Estimated by a model fitted to DFT

monoclinic HfO2 [P21/c], As on Hf's site next to Sn on Hf's site; ML-predicted hybrid DFT (HSE06); binding energy (positive if they attract) (As_Hf(-1) + Sn_Hf(-2) → As_Hf–Sn_Hf(-3)) 0 eV
cubic diamond (carbon), complex of an interstitial Cl atom and a substitutional As impurity; estimated hybrid DFT (HSE06); binding energy (positive if they attract) (Fermi level at mid-gap) -0.18 eV
α-Al2O3 [R-3c], F on O's site next to In on Al's site; ML-predicted hybrid DFT (HSE06); binding energy (positive if they attract) (F_O(-1) + In_Al(0) → F_O–In_Al(-1)) 2.01 eV
bixbyite In2O3 [Ia-3], P on In's site next to interstitial Cl; ML-hybrid DFT (HSE06); binding energy (positive if they attract) (P_In(0) + Cl_i(+1) → P_In–Cl_i(+1)) 1.15 eV
Si (elemental silicon), complex of a substitutional O impurity and a substitutional Bi impurity; surrogate hybrid DFT (HSE06); binding energy (positive if they attract) (Bi_Si(+1) + O_Si(-1) → Bi_Si–O_Si(0)) 1.81 eV
BN (boron nitride) [F-43m], complex of Ga incorporated on the B sublattice and Cl incorporated on the N sublattice; estimated hybrid DFT (HSE06); binding energy (positive if they attract) (Cl_N(+1) + Ga_B(0) → Cl_N–Ga_B(+1)) 1.45 eV
2H-tungsten(IV) sulfide [P6<sub>3</sub>/mmc], complex of a S monovacancy and Li incorporated on the W sublattice; ML-estimated hybrid DFT (HSE06); binding energy (positive if they attract) (Fermi level at mid-gap) 1.28 eV
InGaZnO4 [P2/m], Sc on In's site next to a vacancy of In, an ordered alloy; ML-hybrid DFT (HSE06); binding energy (positive if they attract) (between neutral defects) 0.13 eV
romarchite (tin(II) oxide), complex of an O monovacancy and Ge incorporated on the Sn sublattice; ML-predicted hybrid DFT (HSE06); binding energy (positive if they attract) (between neutral defects) 0.13 eV
wurtzite AlN [P63mc], Sc on Al's site next to Te on N's site; ML-estimated hybrid DFT (HSE06); binding energy (positive if they attract) (Sc_Al(0) + Te_N(+1) → Sc_Al–Te_N(+1)) 0.18 eV
alpha-quartz silicon(IV) oxide, complex of an interstitial F atom and an interstitial Cu atom; estimated hybrid DFT (HSE06); binding energy (positive if they attract) (Fermi level at the valence band's top) -0.33 eV
cubic yttrium(III) oxide [Ia-3], complex of Sr incorporated on the Y sublattice and Sc incorporated on the Y sublattice; estimated hybrid DFT (HSE06); binding energy (positive if they attract) (Fermi level at mid-gap) 0.12 eV
4H-carborundum, complex of Y incorporated on the Si sublattice and Sn incorporated on the C sublattice; ML-hybrid DFT (HSE06); binding energy (positive if they attract) (Sn_C(0) + Y_Si(0) → Sn_C–Y_Si(0)) 0.95 eV
beta-Ga2O3 [C2/m], interstitial C next to interstitial K; ML-estimated hybrid DFT (HSE06); binding energy (positive if they attract) (Fermi level at mid-gap) -0.42 eV
monoclinic zirconium oxide [P2<sub>1</sub>/c], complex of an interstitial Li atom and Na incorporated on the Zr sublattice; ML-estimated hybrid DFT (HSE06); binding energy (positive if they attract) (Na_Zr(-3) + Li_i(+1) → Na_Zr–Li_i(-2)) 1.26 eV
HfZrO4 [Pc], Sr on Hf's site next to a vacancy of Zr, an ordered alloy; ML-estimated hybrid DFT (HSE06); binding energy (positive if they attract) (Fermi level at mid-gap) -0.68 eV